Within ML-r²SCAN, the AlN(000-1)–VPd2 interface is found to have an energy per unit interface area of 2.1 J m-2.
Within ML-r²SCAN, the ZnTe(110)–Be4B interface is found to have an energy per unit interface area of 1.4 J m-2.
the SiGe(110)–LaZn5 interface was studied in ML-r²SCAN, where its energy per unit interface area equals 0.6 J m-2.
Fe3Si on Si(001), with segregated Ba was studied in ML-r²SCAN, where its energy per unit interface area equals 2.0 J m-2.
Within ML-r²SCAN, the AlN(10-10)–Tb interface is found to have an energy per unit interface area of 0.4 J m-2.
Within ML-r²SCAN, the InAlAs2(110)–FeGe interface is found to have an energy per unit interface area of 1.5 J m-2.
Within ML-r²SCAN, the GaP(100)–Hf2Ga3 interface is found to have an energy per unit interface area of 0.7 J m-2.
Within ML-r²SCAN, the GaAs(100)–AuGa interface is found to have an energy per unit interface area of 0.8 J m-2.
Within ML-r²SCAN, the O-terminated diamond(111)–ZrFe2 interface is found to have an energy per unit interface area of -4.3 J m-2.
the BAs(001)–Zr5Ge3 interface was studied in ML-r²SCAN, where its energy per unit interface area equals 0.6 J m-2.
Within ML-r²SCAN, Yb3Ge5 on SiGe(110) is found to have an energy per unit interface area of 0.7 J m-2.
Within ML-r²SCAN, the In2AsP(001)–IrGe interface is found to have an energy per unit interface area of 0.9 J m-2.
the ZnO(0001)–Be interface was studied in ML-r²SCAN, where its energy per unit interface area equals -4.7 J m-2.
the SiGe(100)–ZrNi3 interface was studied in ML-r²SCAN, where its energy per unit interface area equals 0.4 J m-2.
the Si(110)–ScNi interface, with Te segregated at the interface was studied in ML-r²SCAN, where its energy per unit interface area equals -0.3 J m-2.
Within ML-r²SCAN, the AlGaN2(000-1)–VNi2 interface is found to have an energy per unit interface area of 1.7 J m-2.
Within ML-r²SCAN, the AlGaAs2(110)–Ti interface is found to have an energy per unit interface area of -0.7 J m-2.
Within ML-r²SCAN, Ni3Si on 3C-SiC(110) is found to have an energy per unit interface area of 2.1 J m-2.
Within ML-r²SCAN, Er3Si5 on H-terminated diamond(001) is found to have an energy per unit interface area of 1.5 J m-2.
Within ML-r²SCAN, the GaN(000-1)–LaSe interface is found to have an energy per unit interface area of 1.3 J m-2.
Within ML-r²SCAN, the Si(110)–PdCu interface is found to have an energy per unit interface area of -1.2 J m-2.
Within ML-r²SCAN, the AlAs(001)–ZrNi2Si2 interface is found to have an energy per unit interface area of 1.2 J m-2.
the diamond(100)–TaRh3 interface was studied in ML-r²SCAN, where its energy per unit interface area equals 4.4 J m-2.
the AlN(10-10)–MgIn interface was studied in ML-r²SCAN, where its energy per unit interface area equals 1.6 J m-2.